Machine-learning estimates, not calculations

Formula, Method, Remark, Work of separation [J/m²]
P6_3/mmc Ti(0001)/I4/mcm Fe2B(001) interface, surrogate r2SCAN+rVV10, -, 5.48
Fd-3m YRh2(100) on I-4 ZnAl2Se4(100), surrogate r2SCAN+rVV10, this method failed a lab check: work of separation, 2.07
I4/mcm Ta5Ge3(110)/P6_3/mmc Zn(10-10) interface, surrogate r2SCAN+rVV10, -, 3.19
I4/mcm Co2B(211)/Fm-3m YH2(111) interface, surrogate r2SCAN+rVV10, -, 2.55